{"formula": "CuMg2O2N2H10Cl2", "sg": "P-1, No. 2", "xc": "ML-r²SCAN+rVV10 and HSE06", "birefringence": 0.070}
{"formula": "Ba2CaSe2F2", "sg": "P-4m2, No. 115", "xc": "ML-HSE06", "birefringence": 0.070}
{"formula": "Ca2Sc2O5 (calcium scandium oxide)", "sg": "C2/m, No. 12", "xc": "ML-r2SCAN", "birefringence": 0.071}
{"formula": "V2S2O9", "sg": "Fdd2, No. 43", "xc": "ML-r2SCAN", "birefringence": 0.098}
{"formula": "Rb2CdFe(CN)6", "sg": "Fm-3m, No. 225", "xc": "ML-HSE06", "birefringence": 0.000}
{"formula": "BaAu2(SO4)4", "sg": "Pm, No. 6", "xc": "ML-r2SCAN", "birefringence": 0.331}
{"formula": "Bi11CuO18 (bismuth copper oxide)", "sg": "P3, No. 143", "xc": "ML-HSE06, on the structure from r²SCAN+U, of the electrons alone, at long wavelengths", "birefringence": 0.065}
{"formula": "Mg2GeSnN4", "sg": "Pmn21", "xc": "ML-HSE06, of the electrons alone, at long wavelengths", "birefringence": 0.111}
{"formula": "Cs3AsO4", "sg": "P-43m", "xc": "ML-HSE06", "birefringence": 0.000}
{"formula": "LiBaH3", "sg": "Pm-3m", "xc": "ML-HSE06", "birefringence": 0.004}
{"formula": "Hf2Sc6Te3O22", "sg": "P-1", "xc": "ML-r²SCANh, of the electrons alone, at long wavelengths", "birefringence": 0.059}
{"formula": "NH4Ni(HCO2)Br2", "sg": "C2/c, No. 15", "xc": "ML-HSE06", "birefringence": 0.136}
{"formula": "PbYAuTe3 (lead yttrium gold telluride)", "sg": "Pnma, No. 62", "xc": "ML-HSE06", "birefringence": 0.221}
{"formula": "Tl2B4O7", "sg": "C2/c, No. 15", "xc": "ML-r²SCAN, of the electrons alone, at long wavelengths", "birefringence": 0.078}
{"formula": "PbSb2F12", "sg": "P-1, No. 2", "xc": "ML-r²SCAN+U+rVV10 and HSE06", "birefringence": 0.019}
{"formula": "ZnMgS2 (zinc magnesium sulfide)", "sg": "I-42d, No. 122", "xc": "ML-r2SCAN", "birefringence": 0.010}